Q: What does ML-DFT (r2SCAN) give for the RuO₂–ZnSe(110) interface?
A: The interfacial energy is -0.08 J/m^2.

Task: estimate the ML-DFT (r2SCAN) result for Eu2AgAl4Ge3 (P-4m2).
Answer: E_form -0.42 eV per atom

Task: estimate the ML-r2SCAN+rVV10 with HSE06 band edges result for Sb₂Te₃(0001) (R3̄m) on top of SnO₂(100) (P4₂/mnm).
Answer: valence band offset (Sb₂Te₃ relative to SnO₂) 3.39 eV

Q: What does ML-DFT (r2SCAN) give for IrBe₄Al (F4̄3m, no. 216) (temp. 300 K)?
A: The lattice thermal conductivity without isotope scattering is 20.1 W/(m·K).